| crystal | space group | theory | Young's modulus [GPa] |
|---|---|---|---|
| Fe2Co4Sn9Te9 | P-4, no. 81 | ML-r2SCAN+rVV10 | 108 |